{"formula": "Zn0.5Cd0.5Se/In0.25Al0.75As on GaAs(001)", "xc": "ML-HSE06 + spin-orbit coupling", "remark": "this method failed a lab check", "valence band step from the second layer to the first layer [eV]": -0.5}
{"formula": "In₀.₁₂₅Al₀.₇₅Ga₀.₁₂₅N/AlGaN (Al content 75%) interface on ZnO(0001)", "xc": "ML-HSE06 + spin-orbit coupling", "remark": "this method failed a lab check", "valence band step from the second layer to the first layer [eV]": 0.0}
{"formula": "Si₀.₆₈₇₅Ge₀.₁₈₇₅Sn₀.₁₂₅/Ge interface on In₀.₁₂₅Ga₀.₈₇₅As(110)", "xc": "ML-HSE06 + spin-orbit coupling", "remark": "this method failed a lab check", "valence band step from the second layer to the first layer [eV]": -0.3}
{"formula": "ZnCdSe (Zn content 25%)/GaAsP (P content 37.5%) interface on InAs(001)", "xc": "ML-HSE06 + spin-orbit coupling", "remark": "this method failed a lab check", "valence band step from the second layer to the first layer [eV]": -0.9}
{"formula": "In0.25Ga0.75Sb/AlAs0.5Sb0.5 on InP(001)", "xc": "ML-HSE06 + spin-orbit coupling", "remark": "this method failed a lab check", "valence band step from the second layer to the first layer [eV]": 1.0}
{"formula": "ZnO/InGaN (In content 6.25%) interface on Mg₀.₀₆₂₅Zn₀.₉₃₇₅O(0001)", "xc": "ML-HSE06 + spin-orbit coupling", "remark": "this method failed a lab check", "valence band step from the second layer to the first layer [eV]": 0.0}
{"formula": "InAsP (P content 81.25%)/GaAsSb (Sb content 50%) interface on InP(001)", "xc": "ML-HSE06 + spin-orbit coupling", "remark": "this method failed a lab check", "valence band step from the second layer to the first layer [eV]": -0.7}
{"formula": "Ge/In0.75Al0.25As on In0.375Al0.625As(001)", "xc": "ML-HSE06 + spin-orbit coupling", "remark": "this method failed a lab check", "valence band step from the second layer to the first layer [eV]": 0.6}